| Crystal | Theory | Remark | Young's modulus [GPa] |
|---|---|---|---|
| Cr₁₃Si₆₆B₂₁ glass (at.%) | ML-DFT (r2SCAN) | a learned potential made the glass; the modulus is about 15% above a fully relaxed glass's | 115 |
| W₀.₆₇Si₀.₃₃O₁.₆₆N₀.₆₈ glass | ML-r2SCAN+rVV10 | a learned potential made the glass | 83 |